Surrogate-model predictions

{"formula": "HfO2", "sg": "Pca21", "case": "Sc on Hf's site next to interstitial Be", "xc": "surrogate HSE", "remark": "shallow levels aren't counted", "(+2/+1) CTL above the VBM [eV]": 0.33}
{"formula": "GaN", "case": "nearest-neighbor Ta_Ga–Niᵢ pair", "xc": "ML-estimated HSE", "binding energy E_b (E_F at the CBM, isolated defects minus complex) [eV]": 0.56}
{"formula": "alpha-Al2O3", "sg": "R-3c", "case": "Cd on Al's site next to F on O's site", "xc": "surrogate HSE", "binding energy E_b (neutral pair from neutral constituents, isolated defects minus complex) [eV]": 7.88}
{"formula": "4H-SiC", "sg": "P63mc", "case": "Al on Si's site next to As on C's site", "xc": "ML-predicted HSE", "binding energy E_b (E_F at the CBM, isolated defects minus complex) [eV]": 0.53}